Estimates for ideal, clean interfaces

film of YH2 (111) on TiH2 (101) | ML-predicted r2SCAN+rVV10 | W_sep: 1.35 J m⁻²
film of Pt2Si (100) on ThOS (001) | ML-predicted r2SCAN+rVV10 (remark: this method failed a lab check: work of separation) | W_sep: 1.1 J m⁻²
Aea2 Si2CN4(100) on I4/mmm Ba2HfS4(001) | ML-predicted r2SCAN+rVV10 | W_sep: 0.67 J m⁻²
film of HfH2 (101) on Ca3V2O8 (100) | ML-predicted r2SCAN+rVV10 (remark: this method failed a lab check: work of separation) | W_sep: 1.36 J m⁻²
Ti-ended TiB2 (0001) covered by Ni (001) | ML-predicted r2SCAN+rVV10 (remark: this method has passed no lab check, and failed one on pairs that react) | W_sep: 5.93 J m⁻²
Pm-3m SrMg(100) on Fm-3m Pt(100) | ML-predicted r2SCAN+rVV10 | W_sep: 4.37 J m⁻²
film of Cr2O3 (01-12) on LaRhO3 (110) | ML-predicted r2SCAN+rVV10 | W_sep: 2.12 J m⁻²
film of LaCd (110) on NiB (111) | ML-predicted r2SCAN+rVV10 | W_sep: 2.67 J m⁻²
film of SrZnO2 (001) on CuScO2 (10-10) | ML-predicted r2SCAN+rVV10 | W_sep: 2.04 J m⁻²
film of Co2MnAl (100) on Sr3Sn2O7 (100) | ML-predicted r2SCAN+rVV10 (remark: this method failed a lab check: work of separation) | W_sep: 1.45 J m⁻²
TiSi (110) covered by Mg (0001) | ML-predicted r2SCAN+rVV10 (remark: this method has passed no lab check, and failed one on pairs that react) | W_sep: 1.55 J m⁻²
film of CoSn (20-21) on Ir3Si (101) | ML-predicted r2SCAN+rVV10 | W_sep: 3.56 J m⁻²
R-3m LiCoO2(10-14) on F-43m ZnTe(100) | ML-predicted r2SCAN+rVV10 | W_sep: 0.54 J m⁻²
film of Ru (0001) on Na2HgO2 (110) | ML-predicted r2SCAN+rVV10 (remark: this method failed a lab check: work of separation) | W_sep: 2.38 J m⁻²
film of YCu5 (10-10) on Hf2Si (101) | ML-predicted r2SCAN+rVV10 | W_sep: 3.34 J m⁻²
film of CuSe2 (001) on CoSn (20-21) | ML-predicted r2SCAN+rVV10 | W_sep: 2.03 J m⁻²